Rough figures, taken from calculations and perturbed at random

## theta-Al2O3 in C2/m, No. 12, silicon–hafnium complex (Si_Al–Hf_Al)
approximate HSE06 results
pair binding energy (positive if bound) for (Hf_Al–Si_Al) (q = -2) formed from Hf_Al (q = -1) + Si_Al (q = -1): 1.83 eV

## m-HfO2, vacancy–nitrogen complex (V_O–N_O)
approximate HSE06 results
pair binding energy (positive if bound) for Fermi energy at the conduction band edge: -0.17 eV

## wurtzite GaN in P63mc, No. 186, gallium–arsenic complex (Ga_i–As_N)
approximate HSE06 results
(+3/+1) transition level above the valence band: 2.74 eV

## monoclinic ZrO2 in P21/c, No. 14, gallium–carbon complex (Ga_Zr–C_O)
approximate HSE06 results
(+2/+1) double donor level above the valence band: 3.05 eV